Crystal & Space group & System & Functional & Remark & Result \\
\hline
Cr2BMo2Pt2W8 & P4/mmm & neutral Mo vacancy, Mo-rich & ML-DFT-r2SCAN & - & formation enthalpy 2.8 eV \\
PdAu$_2$Bi$_2$ & C2/m & (1 0 1) face & ML-DFT-r2SCAN & - & energy of adsorption of COOH (r²SCAN meta-GGA) -0.4 eV \\
NbNi$_6$Ga & P2$_1$ & - & ML-DFT-r2SCAN & - & G 90 GPa \\
tantalum tungsten oxide glass (W/(Ta+W) = 0.47) & - & - & ML-r²SCAN with HSE06's shift & a learned potential made the glass; this method failed a lab check & predicted optical band gap (Tauc) 4.1 eV \\
amorphous Ti32As41S27 & - & - & ML-r²SCAN with HSE06's shift & a learned potential made the glass; this method failed a lab check & predicted optical band gap (Tauc) 1.8 eV \\
amorphous Sn39Al26Mg19Si16 oxide & - & - & ML-r²SCAN+rVV10 & a learned potential made the glass & density ρ 4.6 g cm⁻³ \\
film of Rh(111) on In$_2$O$_3$(0001) (corundum structure) & - & - & ML-r²SCAN+rVV10 with HSE06 band edges & - & n-type barrier height 0.2 eV \\
TlAlS$_2$ & I4/mcm & - & ML-DFT-r2SCAN & - & effective mass of holes 0.6 m_0 \\